Q: What does ML-r2SCAN+U and HSE06 give for monoclinic NaMnO5P (P21/c)?
A: The electronic contribution to the dielectric constant is 4.01.

Task: estimate the ML-DFT-r2SCAN result for monoclinic TiCaK2O4 (P21/c).
Answer: high-frequency dielectric constant ε_∞ (r2SCAN) 2.87

Task: estimate the ML-DFT-HSE06 result for orthorhombic Be2Li3Na3F10 (Cmmm).
Answer: electronic contribution to the dielectric constant 1.86

Q: What does ML-DFT-r2SCAN give for hexagonal Sr3SiO5 (P63mc)?
A: The high-frequency dielectric constant ε_∞ (r2SCAN) is 3.10.